Estimates, from a fitted model

compound | ML-estimated highest zone-center phonon frequency [cm-1]
CaMgSiS4 = 544
KB2N2Br = 1920
YAl2.97Ga0.03B4O12 = 1360
Cs2LiMnGe6As6 = 375
Sn3PS4F3 = 706
gadolinium iron lead oxide GdFe3Pb2O8 = 664
NiSbSeI3 = 243
ISeTb = 200
Li2ReSiNCl10 = 870
rubidium nickel fluoride Rb4Ni3F10 = 427
In6Cd15Ce2Se12S15 = 327
La3SCl3O6 = 1014
indium scandium oxide In1.7Sc0.3O3 = 666
Ba2EuWO6 = 770
barium manganese hydride BaMnH9 = 2015
AgO4F = 1058